# Output of a DFT surrogate for real and hypothetical materials

AgFe<sub>3</sub>O<sub>2</sub>F<sub>6</sub> in P2/m was studied in ML-r2SCAN+U, where its bulk elastic modulus equals 93 GPa.
ScRuN in Ibam was studied in ML-DFT (r2SCAN), where its bulk elastic modulus equals 215 GPa.
Within ML-DFT (r2SCAN), Hf<sub>2</sub>ZrInNi<sub>7</sub>Au in P3 is found to have a bulk elastic modulus of 175 GPa.
Within ML-DFT (r2SCAN), Sc<sub>2</sub>Pt<sub>3</sub>Hf in Amm2 is found to have a bulk elastic modulus of 155 GPa.
Within ML-DFT (r2SCAN), PuSe<sub>2</sub> (plutonium diselenide) in P-3m1 is found to have a bulk elastic modulus of 21 GPa.
Within ML-r2SCAN+rVV10, PbNb6O8 in P-3 is found to have a bulk elastic modulus of 184 GPa.
LuCdAsSe in C2/m was studied in ML-r2SCAN+rVV10, where its bulk elastic modulus equals 59 GPa.
MnGaPo<sub>2</sub> in P2<sub>1</sub>/m was studied in ML-DFT (r2SCAN), where its bulk elastic modulus equals 20 GPa.
Within ML-DFT (r2SCAN), Sr<sub>5</sub>Ga<sub>5</sub>Sn in P-6m2 is found to have a bulk elastic modulus of 39 GPa.
HfHg in P4/mmm was studied in ML-DFT (r2SCAN), where its bulk elastic modulus equals 121 GPa.
Ti6Nb2N8Te in Cmmm was studied in ML-DFT (PBEsol), where its bulk elastic modulus equals 198 GPa.
PrCo2Si2 in Pca2_1 was studied in ML-DFT (r2SCAN), where its bulk elastic modulus equals 127 GPa.
Th2GeTe5Os in Pmn21 was studied in ML-r2SCAN+rVV10, where its bulk elastic modulus equals 71 GPa.
Within ML-DFT (r2SCAN), ScAl5Zn27Cu5Pd6 in P2/m is found to have a bulk elastic modulus of 115 GPa.
Within ML-DFT (r2SCAN), Tb<sub>2</sub>ScSb<sub>3</sub>Pb<sub>4</sub>O<sub>16</sub> in P1 is found to have a bulk elastic modulus of 130 GPa.
ordered ScTe<sub>0.5</sub>Se<sub>0.5</sub> in Fd-3m was studied in ML-DFT (r2SCAN), where its bulk elastic modulus equals 76 GPa.
Zr5Ge3Te in P21/c was studied in ML-r2SCAN+rVV10, where its bulk elastic modulus equals 122 GPa.
Within ML-DFT (r2SCAN), BaCa<sub>2</sub>Al<sub>9</sub>Ag<sub>9</sub> in P-1 is found to have a bulk elastic modulus of 74 GPa.
Within ML-DFT (r2SCAN), Sr6Hf4Cu6P8SN in Cmmm is found to have a bulk elastic modulus of 86 GPa.
Within ML-DFT (r2SCAN), CGeS<sub>4</sub> in F-43m is found to have a bulk elastic modulus of 31 GPa.
Within ML-DFT (r2SCAN), AgPd<sub>3</sub>Au<sub>2</sub> in Cmmm is found to have a bulk elastic modulus of 158 GPa.
La4NbV3O16 in Pmm2 was studied in ML-DFT (r2SCAN), where its bulk elastic modulus equals 114 GPa.
Within ML-DFT (r2SCAN), Ba<sub>2</sub>InPd<sub>3</sub> in Pmmn is found to have a bulk elastic modulus of 46 GPa.
Sn<sub>4</sub>BaAs<sub>6</sub>O<sub>18</sub> in I-4m2 was studied in ML-r2SCAN+U, where its bulk elastic modulus equals 63 GPa.
Within ML-DFT (r2SCAN), quadruple perovskite SrCu<sub>3</sub>Sn<sub>4</sub>O<sub>12</sub> is found to have a bulk elastic modulus of 200 GPa.
YRh4Cd in P2/m was studied in ML-DFT (r2SCAN), where its bulk elastic modulus equals 167 GPa.
Within ML-DFT (r2SCAN), MgZn7Se8 in F-43m is found to have a bulk elastic modulus of 62 GPa.
Within ML-r2SCAN+rVV10, LaAlSiTe in P-3m1 is found to have a bulk elastic modulus of 35 GPa.
Within ML-r2SCAN+rVV10, SnTe2 in R3 is found to have a bulk elastic modulus of 16 GPa.
Within ML-r2SCAN+rVV10, Sr<sub>2</sub>Bi<sub>2</sub>TiNb<sub>2</sub>O<sub>12</sub> in Pc is found to have a bulk elastic modulus of 102 GPa.
Within ML-DFT (r2SCAN), ZrGa<sub>5</sub> in Cmmm is found to have a bulk elastic modulus of 87 GPa.
Within ML-DFT (r2SCAN), MgIn2TeS6 in C2/c is found to have a bulk elastic modulus of 51 GPa.